Values estimated by a neural network for real and hypothetical materials (not simulated directly):

ML-r2SCAN run on lithium cobalt vanadium oxide (LiCoVO4) in Imma, (001) face finished: valence band maximum below the vacuum level = 5.6 eV
ML-r2SCAN run on yttrium nickel boride (Y3Ni13B2) in P6/mmm, one boron and one nickel atom with their lattice sites swapped, charge: 0 finished: site-exchange energy for two neighboring atoms = 1.8 eV
ML-r2SCAN+rVV10 run on amorphous B33Na32Si21Ge14 oxide (remark: a learned potential made the glass) finished: energy of formation ΔE_f = -2.4 eV/atom
ML-HSE06 run on calcium nickel oxide (Ca9NiO10) in I41/acd finished: predicted band gap E_g = 4.6 eV
ML-HSE06 with spin–orbit coupling run on GaAs0.625P0.375/Al0.5Ga0.5As0.9375P0.0625 interface, pseudomorphic on GaAs(001) (remark: this method failed a lab check) finished: E_c(Al0.5Ga0.5As0.9375P0.0625) - E_c(GaAs0.625P0.375) = 0.1 eV
ML-HSE06 run on lutetium aluminum sulfide (Lu5AlS9) in P-1, Cl_{S} (remark: further charges may be stable) finished: (0/+1) CTL above the VBM = 2.8 eV
ML-r2SCAN run on bismuth nickel boride (Bi2NiB2) in Immm finished: bulk resistivity at room temperature = 24 uOhm cm
ML-r2SCAN+U run on Rb3TiSi2Sb3O12 in P-1 finished: high-frequency dielectric constant ε_∞ = 3.1
ML-r2SCAN+rVV10 run on LaAlBi intermetallic in P63/mmc finished: shear elastic modulus = 31 GPa
ML-r2SCAN run on palladium (Pd) in P63/mmc, dilute Mn impurity finished: solution enthalpy referenced to the pure solute element = -1.6 eV
ML-r2SCAN+rVV10 run on CuAl2(110)/MoSi2(001) junction (remark: this method failed a lab check) finished: work of separation = 2.6 J m-2
ML-r2SCAN run on Zr4BaOs3 in Im-3m finished: formation energy = -0.2 eV/atom
an ML model of a learned potential run on amorphous silicon aluminum oxide (Si0.56Al0.44O1.78) finished: ρ_mass = 2.4 g/cm³
ML-r2SCAN on a learned potential's paths run on lanthanum rhodium boride (LaRh4B4) in P42/nmc, B vacancy hopping, path: the easiest finished: migration energy barrier = 2.0 eV
ML-r2SCAN run on Pt2SnO6 in P-31m, (10-10) surface, from the bulk band edges finished: valence band maximum below the vacuum level = 6.9 eV
ML-r2SCAN run on BaTeF6 in Fdd2, temp. 300 K finished: lattice thermal conductivity without isotope scattering = 0.7 W/(m K)
ML-r2SCAN run on ZrFe7Si8Ni16 in P4mm finished: bulk modulus K = 203 GPa
ML-r2SCAN with HSE06 band edges run on BaAl(BO3)F2 in P-62c, Mg on Al's site (remark: further charges may be stable) finished: acceptor ionization energy (-1/0) = 2.2 eV
ML-HSE06 run on ZnHfNb2O8 in P-421m finished: high-frequency dielectric constant ε_∞ = 4.9
ML-RPBE run on TiZn5 intermetallic in Cmmm, (001) face finished: RPBE-calculated adsorption energy E_ads for NH3 = -0.6 eV
ML-HSE06 with spin–orbit coupling run on CdTe/Hg0.4375Mg0.5625Te interface, pseudomorphic on CdTe(001) (remark: this method failed a lab check) finished: E_c(Hg0.4375Mg0.5625Te) - E_c(CdTe) = -0.1 eV
ML-r2SCAN+U run on thallium copper iron fluoride (Tl2CuFeF7) in C2/c finished: formation energy = -2.2 eV/atom
ML-r2SCAN+rVV10 run on UBrCl2 in Cmcm finished: m_h = 10 m_e
ML-r2SCAN+rVV10 run on elemental bismuth (Bi) in R-3m, dilute Ru impurity finished: solution enthalpy referenced to the pure solute element = 2.4 eV
ML-r2SCAN run on strontium palladium antimonide (SrPdSb) in P63/mmc, (21-30) face finished: meta-GGA (r2SCAN) adsorption energy for *S = -1.6 eV
ML-r2SCAN+rVV10 with HSE06 band edges run on Fe(110) on In2O3(0001) (corundum structure) finished: barrier height Φ_Bn = -0.6 eV
ML-HSE06 run on Fr2TaI2Cl4 in I4/mmm finished: predicted band gap E_g = 1.1 eV
ML-r2SCAN+rVV10 run on HfS2 monolayer contacted by Re(10-10) finished: unrelaxed work of separation W_sep = 2.2 J m-2
ML-r2SCAN+rVV10 run on BiGeS4 in C2/m (remark: without LO-TO splitting) finished: highest-frequency Γ mode without LO–TO splitting = 378 cm-1
ML-r2SCAN+rVV10 run on amorphous Bi88Ni8Al4 oxide (remark: a learned potential made the glass) finished: elastic modulus = 42 GPa
an ML model of a learned potential run on a-Te-Sb-As (32 at.% Sb and 19 at.% As, balance Te) finished: ρ_mass = 5.9 g/cm³
ML-r2SCAN+rVV10 run on cobalt(II) hydrogencyanamide (CoC2N4H2) in Pnnm finished: predicted band gap E_g = 1.1 eV